These calculated values have been blurred a little, so none is exact

compound, space group, case, functional, remark, result
cubic BN, -, nearest-neighbour configuration of a single H interstitial and the Be_B substitutional defect, approximate HSE06, -, binding energy (positive if they attract) (between neutral defects) 5.83 eV
beta-Ga2O3, C2/m, substitutional Sn on the Ga sublattice beside a C_O substitution, approximate HSE06, -, binding energy (positive if they attract) (C_O(0) + Sn_Ga(+1) → C_O–Sn_Ga(+1)) 0.25 eV
monoclinic HfO2, P21/c, N_O substitution next to Sr substituting for Hf, approximate HSE06, -, "energy lowering upon pairing, N_O(+1) + Sr_Hf(-2) → N_O–Sr_Hf(-1) 1.23 eV"
diamond cubic Si, Fd-3m, nearest-neighbour pair of Al substituting for Si and an interstitial Li atom, approximate HSE06, -, charge-neutral pair binding energy 1.85 eV
diamond, -, single Mg atom replacing C and S occupying one C site side by side, approximate HSE06, -, energy gain upon Mg_C(-2) + S_C(0) → Mg_C–S_C(-2) 2.23 eV
m-ZrO2, -, nearest-neighbor pair of Nb replacing a Zr atom and C substituting for O, approximate HSE06, -, binding energy (positive if they attract) (Fermi level at mid-gap) -0.06 eV
4H-SiC, -, O occupying one C site immediately neighbouring a vacant C site, approximate HSE06, -, pair binding energy for a Fermi level at mid-gap 1.51 eV
wurtzite GaN, -, As at a N site next to a Si_Ga substitution, approximate HSE06, -, binding energy of the pair in charge state +1 -0.06 eV
wurtzite AlN, P63mc, Sc_Al-Sc_Al complex, approximate HSE06, -, pair binding energy for a Fermi level at mid-gap -0.01 eV
zinc-blende ZnSe, -, nearest-neighbour pair of substitutional Cl on the Se site and the V_Se defect, approximate HSE06, the host may rearrange around Cl_Se–v_Se(+1), binding energy (attraction positive) for Cl_Se(+1) + v_Se(0) → Cl_Se–v_Se(+1) 0.57 eV
"Hf0.5Zr0.5O2 in hafnia's polar orthorhombic form, with Hf and Zr in alternate (001) planes", -, complex of nitrogen substituting for oxygen and substitutional strontium on the hafnium sublattice, approximate HSE06, the host may rearrange around N_O–Sr_Hf(+6); N_O–Sr_Hf(+6) may not be converged; the host may rearrange around N_O(+5); N_O(+5) may not be converged; the host may rearrange around Sr_Hf(+1), association energy for N_O(+5) + Sr_Hf(+1) → N_O–Sr_Hf(+6) 0.63 eV
2H-WS2, -, complex of substitutional rhenium on the tungsten sublattice and a missing tungsten atom, approximate HSE06, the donor level of Re_W is probably too deep, binding energy (positive if they attract) (between neutral defects) 1.36 eV
fluorite CaF2, -, Na on Ca's site next to interstitial F, approximate HSE06, -, binding energy (positive if they attract) (Fermi level at mid-gap) -0.53 eV
α-quartz SiO2, -, N at an O site paired with interstitial Cu, approximate HSE06, -, binding energy (positive if they attract) (between neutral defects) 5.42 eV
bixbyite In2O3, Ia-3, substitutional hafnium on the indium sublattice next to molybdenum in place of one indium atom, approximate HSE06, -, neutral-state association energy -0.18 eV
zinc-blende GaAs, -, 1NN complex of a single Mg atom replacing Ga with the Ga vacancy, approximate HSE06, Mg_Ga–v_Ga can rearrange into a lower defect; v_Ga can rearrange into a lower defect, charge-conserving binding energy for Mg_Ga(-1) + v_Ga(-3) → Mg_Ga–v_Ga(-4) -1.03 eV